ML estimates for possibly hypothetical materials.

[ML-r2SCAN with hybrid band edges] amorphous Si0.7Dy0.3O1.85 on 4H-SiC (remark: a learned potential made the glass; this method failed a lab check; 4f levels left out): ΔEc (Si0.7Dy0.3O1.85 relative to 4H-SiC) = 2.10 eV
[ML-r2SCAN with hybrid band edges] amorphous Y0.7Si0.3O1.2N0.3 on gallium nitride (remark: a learned potential made the glass; this method failed a lab check): ΔEc (Y0.7Si0.3O1.2N0.3 relative to GaN) = 1.83 eV
[ML-r2SCAN with hybrid band edges] amorphous Y0.9Al0.1O1.5 on silicon (remark: a learned potential made the glass; this method failed a lab check): ΔEc (Y0.9Al0.1O1.5 relative to Si) = 1.74 eV
[ML-r2SCAN with hybrid band edges] amorphous Ga0.8N0.2O1.7 on gallium nitride (remark: a learned potential made the glass; this method failed a lab check): ΔEc (Ga0.8N0.2O1.7 relative to GaN) = 0.93 eV